NbNiSi [Pnma] by ML-DFT-r2SCAN -> elastic stiffness constant C<sub>66</sub> 137.0 GPa
Ta<sub>2</sub>Te<sub>5</sub>Ru [Cmmm, #65] by ML-DFT-r2SCAN -> elastic stiffness constant C<sub>66</sub> 15.9 GPa
ordered Mg<sub>0.5</sub>Zn<sub>4.5</sub>V [P4/mmm, #123] by ML-DFT-r2SCAN -> elastic stiffness constant C<sub>66</sub> 71.6 GPa
Ta<sub>2</sub>Ru<sub>5</sub>AlP<sub>2</sub> [P4/mbm, #127] by ML-DFT-r2SCAN -> elastic stiffness constant C<sub>66</sub> 143.1 GPa
Ga<sub>2</sub>SiF<sub>6</sub> [Pnnm, #58] by ML-DFT-r2SCAN -> elastic stiffness constant C<sub>66</sub> 5.0 GPa
BeBr [P4/nmm, #129] by ML-r2SCAN+rVV10 -> elastic stiffness constant C<sub>66</sub> 28.6 GPa
NaNb<sub>3</sub>(PO<sub>4</sub>)<sub>3</sub> [Ima2, #46] by ML-r2SCAN+U -> elastic stiffness constant C<sub>66</sub> 49.4 GPa
Sr<sub>2</sub>Rh<sub>4</sub>Zn<sub>3</sub>La [P-4m2, #115] by ML-DFT-r2SCAN -> elastic stiffness constant C<sub>66</sub> 31.5 GPa
Bi<sub>2</sub>NiInO<sub>6</sub> [Pc, #7] by ML-r2SCAN+U -> elastic stiffness constant C<sub>66</sub> 61.0 GPa
GaTeSe<sub>2</sub> [P1, #1] by ML-r2SCAN+rVV10 -> elastic stiffness constant C<sub>66</sub> 12.8 GPa
Ti2FZn [Pmmm] by ML-DFT-r2SCAN -> elastic stiffness constant C<sub>66</sub> 80.1 GPa
SrLi2ThS4 [P2/m] by ML-r2SCAN+rVV10 -> elastic stiffness constant C<sub>66</sub> 30.1 GPa